non-crystalline FeTaB (atomic ratio Fe:Ta:B = 54:22:24)
functional: ML-r²SCAN
remark: a learned potential made the glass
average coordination number: 12.0

amorphous Ag45Ge32P23
functional: ML-r²SCAN+rVV10
remark: a learned potential made the glass
average coordination number: 6.9

non-crystalline NiFeY (atomic ratio Ni:Fe:Y = 54:29:17)
functional: ML-r²SCAN
remark: a learned potential made the glass
average coordination number: 12.0

glassy GaGeTeSe (atomic ratio Ga:Ge:Te:Se = 12:34:15:39)
functional: ML-r²SCAN+rVV10
remark: a learned potential made the glass
average coordination number: 3.0

glassy AlSbSe (atomic ratio Al:Sb:Se = 12:42:46)
functional: ML-r²SCAN+rVV10
remark: a learned potential made the glass
average coordination number: 2.9

amorphous Co39Ni38B20Ta3
functional: ML-r²SCAN
remark: a learned potential made the glass
average coordination number: 12.0

glassy GaAsSe (atomic ratio Ga:As:Se = 4:11:85)
functional: ML-r²SCAN+rVV10
remark: a learned potential made the glass
average coordination number: 2.2

glassy GeSbTe (atomic ratio Ge:Sb:Te = 17:25:58)
functional: ML-r²SCAN+rVV10
remark: a learned potential made the glass
average coordination number: 2.7